## Be3MnS4 (space group P3m1)
ML-r2SCAN and HSE06 results
maximum e_33 over all directions: 0.2 C m⁻²

## HgCdTe2 (space group Pmc21)
ML-r2SCAN+rVV10 and r2SCAN results
maximum e_33 over all directions: 0.1 C m⁻²

## ordered Mg0.5Cd0.5Te (space group Cm)
ML-r2SCAN+rVV10 and r2SCAN results
maximum e_33 over all directions: 0.1 C m⁻²

## AgCd2GaS4 (space group I-42m)
ML-r2SCAN meta-GGA results
maximum e_33 over all directions: 0.4 C m⁻²

## AgB3P2Te2 (space group P-4m2)
ML-r2SCAN+rVV10 and r2SCAN results
maximum e_33 over all directions: 0.1 C m⁻²

## HgMgTe4Zn2 (space group Pna21)
ML-r2SCAN+rVV10 and r2SCAN results
maximum e_33 over all directions: 0.1 C m⁻²

## V2Co2CuSb (space group I-42d)
ML-r2SCAN meta-GGA results
maximum e_33 over all directions: 1.9 C m⁻²

## GeMnP2S5 (space group Ima2)
ML-r2SCAN+U and HSE06 results
maximum e_33 over all directions: 0.3 C m⁻²

## GeO8Ti3 (space group C222)
ML-r2SCAN meta-GGA results
maximum e_33 over all directions: 0.3 C m⁻²

## La(HCO2)3 (space group R3m)
ML-r2SCAN+U and HSE06 results
maximum e_33 over all directions: 0.4 C m⁻²

## Ag2GeHgS4 (space group I-42m)
ML-r2SCAN meta-GGA results
maximum e_33 over all directions: 0.5 C m⁻²

## Th3H10Mn2N2Se2 (space group Cmc21)
ML-r2SCAN+rVV10 and HSE06 results
maximum e_33 over all directions: 0.5 C m⁻²

## Ba4O12Ta2Te (space group R3m)
ML-r2SCAN meta-GGA results
maximum e_33 over all directions: 1.3 C m⁻²

## CN2Sr (space group I-4m2)
ML-r2SCAN meta-GGA results
maximum e_33 over all directions: 0.2 C m⁻²

## CoGaLaS14Y6Zn (space group P63)
ML-r2SCAN and HSE06 results
maximum e_33 over all directions: 0.9 C m⁻²

## CaO3Zn2 (space group Cc)
ML-r2SCAN meta-GGA results
maximum e_33 over all directions: 1.3 C m⁻²